formula  symmetry  case  method  result
orthorhombic Ba₄Ra₂Zr₃Te₂O₁₈  Imm2  -  ML-r2SCAN meta-GGA  E_f -2.9 eV atom⁻¹
hexagonal hafnium  P6₃/mmc  Ag in dilute solid solution  ML-r2SCAN meta-GGA  heat of solution with respect to the pure elemental solute 0.4 eV
tetragonal MgBa₂BeO₄  I4̄2m  -  ML-r2SCAN meta-GGA  high-frequency relative permittivity 3.7
Zr4As7P6  Im-3m  -  ML-HSE06 hybrid DFT  estimated bandgap energy 0.0 eV